Estimated by a model fitted to DFT

Calculations on the first-neighbour pair formed by a single Cu interstitial and the N interstitial in monoclinic HfO2 in P21/c with ML-estimated HSE06 (remark: shallow levels aren't counted) yield a ε(+2/+1) referenced to the valence band edge of 2.17 eV. Calculations on a phosphorus-on-carbon substitution complexed with a vanadium-on-carbon substitution in 4H-carborundum with ML-hybrid DFT (HSE06) yield a binding energy of the complex for P_C• + vanadium_C× ⇌ (P_C-vanadium_C)• (> 0 is attractive) of 0.1 eV.